YLiSnO₅ (space group P1̄, no. 2), T = 300 K by ML-r2SCAN+U => lattice thermal conductivity (c) 5 W/(m K)
InTiSbO₆ (space group P3̄1c, no. 163), T = 300 K by ML-DFT (r2SCAN) => lattice thermal conductivity (c) 8 W/(m K)
Ca₃Al₂WO₉ (space group P3̄m1, no. 164), T = 300 K by ML-DFT (r2SCAN) => lattice thermal conductivity (c) 6 W/(m K)
Na6Al2GaAs3Se12 (space group P-6c2), at 300 K by ML-DFT (r2SCAN) => lattice thermal conductivity (c) 0.7 W/(m K)
Ba6FeN5 (space group P63/mcm), at 300 K by ML-DFT (r2SCAN) => lattice thermal conductivity (c) 1.5 W/(m K)
YMnSiO₅ (space group P1̄, no. 2), T = 300 K by ML-r2SCAN+U => lattice thermal conductivity (c) 4 W/(m K)
BiFeIn2O6 (space group R3), at 300 K by ML-r2SCAN+U => lattice thermal conductivity (c) 4 W/(m K)
YSeGe₂O₈ (space group P1̄, no. 2), T = 300 K by ML-r2SCAN+U => lattice thermal conductivity (c) 3.0 W/(m K)
SrBiO₂Br (space group Cmcm, no. 63), T = 300 K by ML-DFT (r2SCAN) => lattice thermal conductivity (c) 6 W/(m K)
RbMgAs (space group P4/nmm, no. 129), T = 300 K by ML-r2SCAN+rVV10 => lattice thermal conductivity (c) 1.4 W/(m K)
Ca₂ZrTiSn₂O₁₀ (space group P1̄, no. 2), T = 300 K by ML-DFT (r2SCAN) => lattice thermal conductivity (c) 2.5 W/(m K)
Fe₄TcNi₈Os₃O₂₄ (space group P1̄, no. 2), T = 300 K by ML-r2SCAN+U => lattice thermal conductivity (c) 8 W/(m K)